## amorphous HfSiO4 with a Tl3Ir overlayer
ML-r2SCAN meta-GGA results
remark: a learned potential made the glass
work of separation with slabs frozen at the interface geometry: 0.29 J m⁻²

## amorphous HfO2 with a crystalline TaZrN2 overlayer
ML-r2SCAN meta-GGA results
remark: a learned potential made the glass
work of separation with slabs frozen at the interface geometry: 1.23 J m⁻²

## amorphous HfSiO4 with an AlBe overlayer
ML-r2SCAN meta-GGA results
remark: a learned potential made the glass
work of separation with slabs frozen at the interface geometry: 1.56 J m⁻²

## amorphous HfSiO4 with a ScZn overlayer
ML-r2SCAN meta-GGA results
remark: a learned potential made the glass
work of separation with slabs frozen at the interface geometry: 2.58 J m⁻²

## amorphous Al2O3 with a crystalline HfOsC2 overlayer, interfacial oxygen 4.5 nm⁻²
ML-r2SCAN meta-GGA results
remark: a learned potential made the glass
work of separation with slabs frozen at the interface geometry: 2.56 J m⁻²

## amorphous ZrO2 with a largely disordered CaMo overlayer
ML-r2SCAN meta-GGA results
remark: a learned potential made the glass
work of separation with slabs frozen at the interface geometry: 3.84 J m⁻²

## largely disordered Tl on amorphous HfO2
ML-r2SCAN meta-GGA results
remark: a learned potential made the glass
work of separation with slabs frozen at the interface geometry: 0.32 J m⁻²

## crystalline LuN on amorphous HfO2 with 4.5 O/nm² between them
ML-r2SCAN meta-GGA results
remark: a learned potential made the glass
work of separation with slabs frozen at the interface geometry: 4.41 J m⁻²

## crystalline YZrN2 on amorphous Al2O3
ML-r2SCAN meta-GGA results
remark: a learned potential made the glass
work of separation with slabs frozen at the interface geometry: 1.92 J m⁻²

## amorphous HfSiO4 with a LaOs overlayer
ML-r2SCAN meta-GGA results
remark: a learned potential made the glass
work of separation with slabs frozen at the interface geometry: 2.00 J m⁻²

## amorphous Al2O3 with a Cr3Cu overlayer
ML-r2SCAN meta-GGA results
remark: a learned potential made the glass
work of separation with slabs frozen at the interface geometry: 1.62 J m⁻²

## amorphous Al2O3 with a Mg3Sc overlayer
ML-r2SCAN meta-GGA results
remark: a learned potential made the glass
work of separation with slabs frozen at the interface geometry: 1.92 J m⁻²

## amorphous ZrO2 with a crystalline MoBiN2 overlayer
ML-r2SCAN meta-GGA results
remark: a learned potential made the glass
work of separation with slabs frozen at the interface geometry: 1.32 J m⁻²

## amorphous SiO2 with a MgPt overlayer
ML-r2SCAN meta-GGA results
remark: a learned potential made the glass
work of separation with slabs frozen at the interface geometry: 1.25 J m⁻²

## amorphous Al2O3 with a Ni3Zr overlayer, interfacial oxygen 7 nm⁻²
ML-r2SCAN meta-GGA results
remark: a learned potential made the glass
work of separation with slabs frozen at the interface geometry: 2.86 J m⁻²

## AlHf on amorphous HfO2
ML-r2SCAN meta-GGA results
remark: a learned potential made the glass
work of separation with slabs frozen at the interface geometry: 2.83 J m⁻²